## monoclinic lithium stannate in C2/c, (001) surface, from the bulk band edges
ML-hybrid DFT (HSE06) results
ionisation energy: 5.9 eV

## orthorhombic Pd3Nb2Se8 in Pbam, (010) surface, from the bulk band edges
ML-hybrid DFT (HSE06) results
ionisation energy: 5.8 eV

## orthorhombic silver indium oxide in Pna21, (100) surface, from the bulk band edges
ML-DFT (r2SCAN) results
ionisation energy: 5.8 eV

## orthorhombic Pa2U4K6Se10S5 in Cmce, (110) surface, from the bulk band edges
ML-hybrid DFT (HSE06) results
ionisation energy: 4.4 eV